Sr4Zr3O10 in Pmm2 was studied in ML-r²SCAN, where its estimated E_gap equals 3.93 eV.
Within ML-r²SCAN, GdSc2Si2GeCl6 in Fm-3m is found to have a modulus of elasticity in shear of 14.2 GPa.
Within ML-r²SCAN+rVV10, the (230) surface of CaSnS2 in Pmn21 is found to have an E_vac − E_VBM of 4.38 eV.
CuZn(110) on MgO(110) (rock salt structure) was studied in ML-r²SCAN+rVV10 (remark: this method failed a lab check), where its work of separation equals 1.73 J m-2.
The Hf_Rh + Rh_Hf antisite pair in Rh4FeHf5 in P4/mmm (charge: 0) was studied in ML-r²SCAN, where its ΔE for site exchange of a nearby atom pair equals 1.81 eV.
Within ML-r²SCAN, CdTcGe in I4/mmm is found to have a formation energy of 0.03 eV atom⁻¹.
Within ML-r²SCAN+U+rVV10, Ni(AlF4)2 in C2/c is found to have an estimated E_gap of 5.05 eV.
Within ML-r²SCAN, Ba2Sr in Fmmm is found to have a modulus of elasticity in shear of 5.7 GPa.